Learned estimates of DFT results for possibly hypothetical materials.

When Ir8Sc3La9 (P-1) is calculated with ML-r2SCAN+rVV10, the predicted E_g is 0.00 eV.

We ran ML-r2SCAN on ZnIr6Ba2Si (R-3m) and found that its predicted E_g is 0.00 eV.